{"formula": "As5 K8 Nb1 Pb1", "sg": "C2/c", "xc": "ML-r²SCAN+rVV10", "average electron effective mass [mₑ]": 2.28}
{"formula": "amorphous Ca39Sr34B27 oxide", "xc": "ML-r2SCAN meta-GGA", "remark": "a learned potential made the glass", "low-frequency dielectric constant": 11.6}
{"formula": "P1 Y1", "sg": "Fm-3m", "case": "(100) surface", "xc": "ML-r2SCAN meta-GGA", "surface energy γ [J/m2]": 0.80}
{"formula": "BaSc2(As2O7)2", "sg": "P-1", "xc": "ML-r2SCAN meta-GGA", "static dielectric constant": 10.2}